Estimates, from a fitted model

compound | ML-estimated lattice component of the thermal conductivity [W/(m K)]
PrKO4 = 2.40
Ru3Re = 22.0
Sr0.6Ba2.4GeO (No. 62) = 0.82
Os0.098Zn0.882Fe4Sb12.08 (Im-3) = 1.65
Ta0.86CoSb0.95As0.05 (No. 216) = 3.03
Y1.42Sb0.58S3 = 1.43
Hf0.99Co0.01S2 = 7.4
Bi2Zn2Tb = 2.50